Estimated by a model fitted to DFT

Crystal, Functional, Interfacial work of separation [J m-2]
L12 ScRh3(111) deposited on hexagonal La10Si8O3(10-10), surrogate r²SCAN+rVV10, 3.28